Estimates, from a fitted model

Columns: ML-estimated polycrystalline bulk modulus [gigapascals]; ML-estimated highest zone-centre phonon frequency [meV]
NbOBr2.94I0.06 = 16.6 95.0
TaNbFe2O8 = 200 105
CeTaMn2 = 101 35.4
La2Al4O9 (Pbam, No. 55) = 149 110
Mg2Zr2WS2F14 = 54 87.4
Zr3Sb = 102 30.0
Cr2CN = 289 90.5
Ca0.85Sm0.15 = 19.0 21.1